Approximate values: calculated results with some random noise added.

For As migration by the interstitial mechanism in WSe2 (P63/mmc, bulk 2H, charge 0, unpaired electrons: 1), the migration barrier within the (0 0 1) plane at the approximate HSE level of theory is about 1.06 eV.
For N migration by the interstitial mechanism in BAs (F-43m, zinc-blende, charge +1), approximate r²SCAN gives the migration barrier in all three dimensions as about 1.7 eV.
Estimated migration barrier within the (0 0 1) plane for diffusion of oxygen-site carbon via oxygen vacancies in tetragonal OSn (P4/nmm, #129, tetragonal, q = 0) (approximate HSE): about 1.23 eV.
Our approximate HSE estimate of the migration barrier within the (0 0 1) plane for N migration by the vacancy mechanism in BeO (P63mc, wurtzite, on O's site, paired with a vacancy of O, charge +1) is about 2.64 eV.
The entry for diffusion of interstitial fluorine in monoclinic O2Zr (P2_1/c, #14, monoclinic, q = +1) (remark: The r2SCAN search in 96 sites also met a path whose top is at only about 1.8 eV; The lowest form's or the saddle's largest moves, in the smaller cell and then in HSE06, add up to over 0.8 Å, so HSE06's value is less sure; At the highest saddle the closed shell isn't the lowest electronic state; If the spin changes on the way, to 2 unpaired electrons, the barrier in r2SCAN could be as low as 1.91 eV) records the approximate HSE migration barrier within the (1 0 0) plane as about 1.95 eV.
With the approximate HSE functional, the migration barrier in all three dimensions for diffusion of interstitial beryllium in tetragonal O3SrTi (I4/mcm, #140, tetragonal, q = +2) works out to 1.63 eV.
Property: migration barrier within the (0 0 1) plane; system: diffusion of interstitial sulfur in tetragonal ordered In0.5Ga0.5As (P-4m2, #115, ordered zinc-blende, q = 0); approximate r²SCAN value: about 1.44 eV.
As for P migration by the interstitial mechanism in CaF2 (Fm-3m, fluorite-type, charge -1), the migration barrier within the (1 1 1) plane with approximate HSE comes out at about 0.29 eV.
In this work, the migration barrier in all three dimensions for diffusion of interstitial gold in cubic In2O3 (Ia-3, #206, bixbyite, q = +3) at the approximate HSE level is 1.66 eV.
Applied to diffusion of interstitial arsenic in trigonal GeO2 (P3_121, #152, α-quartz, q = +3), approximate HSE gives the [0 1 0] migration barrier as 1.30 eV.
In the approximate HSE description of Ta migration by the interstitial mechanism in Sc2O3 (Ia-3, bixbyite, charge +5) (remark: r2SCAN's barrier changed by -0.33 eV from the smaller supercell to the larger, so it may not be converged in the cell's size), the migration barrier in all three dimensions is 3.1 eV.
For diffusion of oxygen-site carbon via oxygen vacancies in orthorhombic HfO2 (Pca2_1, #29, polar orthorhombic, q = 0), the [0 0 1] migration barrier at the approximate r²SCAN level of theory is 1.22 eV.
